* melt-quenched amorphous Ge11As3Te32Se54 (at.%): ML-r²SCAN (remark: a learned potential made the glass) static relative permittivity 16.1
* amorphous Si65Zn30Al5 oxynitride with 39% N: ML-r²SCAN (remark: a learned potential made the glass) static relative permittivity 8.0